Machine-learning estimates, not calculations

We ran ML-predicted HSE06 on the Cd_Hf-Te_O pair in monoclinic HfO2 (remark: shallow levels aren't counted) and found that its ε(+2/0) − E_V is 1.95 eV.